Rough figures, taken from calculations and perturbed at random

Compound & Symmetry & Case & Functional & Remark & Result \\
\hline
monoclinic ZrO2 & - & single N atom replacing O with Ca substituting for Zr as its nearest neighbour & approximate HSE06 & the host may rearrange around N_O(+3) & binding energy associated with Ca_Zr(-2) + N_O(+3) → Ca_Zr–N_O(+1) 2.22 eV \\
polar orthorhombic HfO2 & - & complex of a vacancy left by a missing O atom and the Hf vacancy at nearest-neighbour separation & approximate HSE06 & v_Hf(-4) may not be converged; v_Hf can rearrange into a lower defect & energy gain upon v_Hf(-4) + v_O(+2) → v_Hf–v_O(-2) 2.93 eV \\
cubic BAs & F-43m & H_i-H_i pair & approximate HSE06 & - & neutral-state association energy 2.1 eV \\
α-quartz SiO2 & - & C on O's site next to Ga on Si's site & approximate HSE06 & C_O–Ga_Si(+1) has rearranged away from the named sites; C_O–Ga_Si can rearrange into a lower defect & complex binding energy, C_O(+2) + Ga_Si(-1) → C_O–Ga_Si(+1) 4.17 eV \\
silicon & - & N_Si-N_Si complex & approximate HSE06 & - & binding energy (positive if they attract) (N_Si(0) + N_Si(0) → N_Si–N_Si(0)) 2.76 eV \\
4H-SiC & P63mc & Al atom occupying a Si site paired with a C vacancy & approximate HSE06 & - & neutral-state association energy 3.31 eV \\
wurtzite GaN & - & one Cd atom in place of a host Ga atom and Cd occupying one Ga site on neighbouring sites & approximate HSE06 & - & binding energy (positive if they attract) (Cd_Ga(0) + Cd_Ga(0) → Cd_Ga–Cd_Ga(0)) -0.07 eV \\
zinc-blende SiGe & - & As_Si-B_Ge pair, an ordered alloy & approximate HSE06 & - & neutral-state association energy 1.38 eV \\
hexagonal La2O3 & P-3m1 & nitrogen replacing an oxygen atom next to a vacancy on the lanthanum site & approximate HSE06 & the host may rearrange around N_O–v_La(0); the host may rearrange around N_O(+3); N_O(+3) may not be converged & pair binding energy at total charge 0 2.4 eV \\
zircon, ZrSiO4 & - & vacancy of O next to a vacancy of Si & approximate HSE06 & v_O–v_Si(+2) can rearrange into a lower defect; the host may rearrange around v_O–v_Si(+2); v_O–v_Si can rearrange into a lower defect; v_Si(0) can rearrange into a lower defect; the host may rearrange around v_Si(0); v_Si can rearrange into a lower defect & binding energy (positive if they attract) (Fermi level at the valence band's top) 3.32 eV \\
anatase TiO2 & I41/amd & interstitial H beside N substituting for O & approximate HSE06 & - & binding energy at E_F = the conduction band's bottom 0.82 eV \\
bixbyite In2O3 & Ia-3 & Ga_In-Ge_In pair & approximate HSE06 & - & pair binding energy at total charge +1 0.12 eV \\
rutile SnO2 & P42/mnm & N_O-Nb_Sn complex & approximate HSE06 & N_O–Nb_Sn(+6) may not be converged; the host may rearrange around N_O–Nb_Sn(+6); N_O(+5) can rearrange into a lower defect; N_O(+5) may not be converged; the host may rearrange around N_O(+5) & complex binding energy, N_O(+5) + Nb_Sn(+1) → N_O–Nb_Sn(+6) -0.55 eV \\
hafnon, HfSiO4 & - & O vacancy next to a missing Si atom & approximate HSE06 & v_O–v_Si can rearrange into a lower defect; v_Si(-4) may not be converged; v_Si can rearrange into a lower defect & binding energy evaluated at mid-gap 5.31 eV \\
HfZrO4 & Pc & complex of Al in place of one Zr atom and a La_Hf substitution, an ordered alloy & approximate HSE06 & - & association energy for Al_Zr(-1) + La_Hf(-1) → Al_Zr–La_Hf(-2) 0.2 eV \\
zinc-blende GaP & F-43m & complex of Mg in place of one Ga atom and S substituting for P & approximate HSE06 & - & binding energy, neutral complex from neutral partners 3.43 eV \\
wurtzite AlN & - & Ca on Al's site next to Zn on Al's site & approximate HSE06 & - & binding energy (positive if they attract) (Fermi level at the conduction band's bottom) -0.4 eV \\
β-Ga2O3 & - & C on O's site next to Zn on Ga's site & approximate HSE06 & - & fixed-charge binding energy for C_O(0) + Zn_Ga(-1) → C_O–Zn_Ga(-1) -0.59 eV \\
zinc-blende GaAs & - & S_As-Te_As complex & approximate HSE06 & the host may rearrange around S_As–Te_As(0) & binding energy (positive if they attract) (between neutral defects) -0.35 eV \\
zinc-blende CdTe & F-43m & indium in place of one cadmium atom beside a Ga_Cd substitution & approximate HSE06 & - & equilibrium binding energy at the valence band's top -0.29 eV \\
bixbyite Sc2O3 & - & vacant O site immediately neighbouring Al occupying one Sc site & approximate HSE06 & - & binding energy (positive if they attract) (Al_Sc(0) + v_O(-1) → Al_Sc–v_O(-1)) 0.11 eV \\
tetragonal SrTiO3 & I4/mcm & Sc on Ti's site next to Sc on Ti's site & approximate HSE06 & sensitive to the host's soft mode; the perfect host can distort, which the reference lacks & binding energy (attraction positive) for Sc_Ti(-1) + Sc_Ti(-1) + 2 h⁺ → Sc_Ti–Sc_Ti(0) 0.27 eV \\
InGaZnO4 & P2/m & Si substituting for Ga as a nearest neighbour of the V_Zn defect, an ordered alloy & approximate HSE06 & the host may rearrange around Si_Ga–v_Zn(+2); a lower state of Si_Ga–v_Zn(+2) may be missing; the host may rearrange around v_Zn(+1); a lower state of v_Zn(+1) may be missing & binding energy of the +2 complex 0.23 eV \\
rhombohedral LaAlO3 & - & empty O lattice site and a vacancy left by a missing O atom side by side & approximate HSE06 & - & fixed-charge binding energy for v_O(+2) + v_O(+2) → v_O–v_O(+4) 0.03 eV \\